These calculated values have been blurred a little, so none is exact.

Our approximate r2SCAN (VASP, relaxed, spin orbit: False) estimate of the electron Schottky barrier shift Δφ_Bn for the In impurity occupying Si site 1 in the amorphous Ti0.50Si0.50 contact film on Si (sample 13, neighbouring atoms: 3 Ti and 3 Si) is -0.03 eV.
We report the approximate r2SCAN (Ansatz, unrelaxed, k points: 2) electron Schottky barrier shift Δφ_Bn for substitutional B on Si site 2 of plane 3, with 4 Si nearest neighbors, in sample 26 of an amorphous Ti0.50Si0.50 contact to Si as about 0.2 eV.
Using approximate r2SCAN (VASP, relaxed), we find that the electron Schottky barrier shift Δφ_Bn for the B impurity occupying Si site 4 in the amorphous Ti0.50Si0.50 contact film on Si (sample 1, neighbouring atoms: 7 Ti and 2 Si) is about 0.0 eV.
In approximate r2SCAN (VASP, relaxed), the electron Schottky barrier shift Δφ_Bn associated with substitutional P on Si site 1 of plane 5, with 4 Si nearest neighbors, in sample 14 of an amorphous Ti0.50Si0.50 contact to Si is about -0.7 eV.
The approximate HSE06+SOC number for the electron Schottky barrier shift Δφ_Bn of substitutional As on Si site 4 of plane 3, with 4 Si nearest neighbors, in sample 14 of an amorphous Ti0.50Si0.50 contact to Si is 0.00 eV.
For the P dopant occupying the Ge position at site 8, next to 6 Ti and 1 Ge, within amorphous Ti0.50(Si,Ge)0.50 in contact with Si0.5Ge0.5 (sample 6), we find the approximate r2SCAN (VASP, relaxed) electron Schottky barrier shift Δφ_Bn to be -0.11 eV.
Next is substitutional As on Si site 1 of plane 4, with 4 Si nearest neighbors, in sample 3 of an amorphous Pt0.50Si0.50 contact to Si, where approximate r2SCAN (VASP, relaxed, k points: 4, spin orbit: False) puts the electron Schottky barrier shift Δφ_Bn at -0.9 eV.
Estimated electron Schottky barrier shift Δφ_Bn for substitutional As on Si site 1 of plane 2, with 4 Si nearest neighbors, in sample 4 of an amorphous Pt0.50Si0.50 contact to Si (approximate HSE06+SOC): -0.31 eV.
